Rough figures, taken from calculations and perturbed at random.

The approximate r2SCAN result for the solute-vacancy binding energy (positive = attractive) of the ruthenium–vacancy pair moving on the nickel sublattice in fcc Ni (Fm-3m) is 0.0 eV.
As for the MgTe–CdTe heterointerface, strained to CdTe (001), the barrier height for electrons going from MgTe to CdTe with approximate HSE06 + SOC comes out at about -0.8 eV.
For a system consisting of the Ga-doped a-Ti0.50Si0.50/Si contact (sample 2, dopant on Si site 5 in the film, coordination 6 Ti + 3 Si), the approximate r2SCAN (VASP, unrelaxed, k points: 2) energy of segregation from the bulk is -0.22 eV.
The short answer is that the approximate HSE06 pair binding energy (positive = bound) for neutral defects for Zn on Ga's site next to Zn on Ga's site in zinc-blende GaP (F-43m) is -0.22 eV.
Evaluating the (3−/4−) thermodynamic transition level below the conduction band edge for a fluorine–fluorine defect pair (F_O–F_O) in bromellite (BeO) (remark: F_O–F_O(-3) may not be converged; F_O–F_O(-4) may not be converged; the host may rearrange around F_O–F_O(-4)) with approximate HSE06 gives about 0.81 eV.
The metastable (3+/2+) thermodynamic transition level above the valence band edge for a carbon–zirconium defect pair (C_O–Zr_Hf) in ferroelectric orthorhombic HfO2, according to approximate r2SCAN, is 2.1 eV.
For the (2+/1+) thermodynamic transition level below the conduction band edge of a lanthanum–hydrogen defect pair (La_Zr–H_i) in monoclinic ordered Hf0.5Zr0.5O2 (Pc, compositionally ordered alloy) (remark: the host may rearrange around La_Zr–H_i(+2)), approximate HSE06 yields 4.9 eV.
Note on a phosphorus–fluorine defect pair (P_N–F_i) in wurtzite GaN (remark: F_i can rearrange into a lower defect): pair binding energy (positive = bound) for neutral defects with approximate HSE06 is 0.48 eV.
Applied to a lanthanum–tantalum defect pair (La_Hf–Ta_Hf) in monoclinic ordered Hf0.5Zr0.5O2 (Pc, compositionally ordered alloy) (remark: some electrons of La_Hf–Ta_Hf(-5) may be the host's own; La_Hf–Ta_Hf(-5) may not be converged; some electrons of Ta_Hf(-4) may be the host's own), approximate HSE06 gives the pair binding energy (positive = bound) for Fermi energy at the conduction band edge as about -0.71 eV.
The (0/1−) thermodynamic transition level below the conduction band edge that approximate HSE06 assigns to a zinc–vacancy defect pair (Zn_Al–V_N) in wurtzite AlN (P6_3mc) is 0.78 eV.
As for interstitial silver diffusion in wurtzite GaN (P6_3mc, charge state +1), the barrier to migration along the (0 0 1) plane with approximate HSE06 comes out at about 0.44 eV.
In approximate HSE06, the metastable (1−/2−) thermodynamic transition level below the conduction band edge associated with a hafnium–sulfur defect pair (Hf_Si–S_O) in alpha-quartz O2Si (P3_221) (remark: some electrons of Hf_Si–S_O(-2) may be the host's own; the host may rearrange around Hf_Si–S_O(-2)) is about 0.6 eV.
Modelling Bi in place of Ge or Si at the interface of Ge on Si0.25Ge0.75(001) (1.59×10¹⁴ per cm²) (remark: the alloy is an ordered stand-in) with approximate r2SCAN, one finds that the energy to move the impurity from the Si0.25Ge0.75 interior to the germanium interior is about -0.12 eV.
The entry for a boron–vacancy defect pair (B_Mg–V_Mg) in cubic MgO (Fm-3m) records the approximate PBE0 (0/1−) thermodynamic transition level above the valence band edge as 1.55 eV.
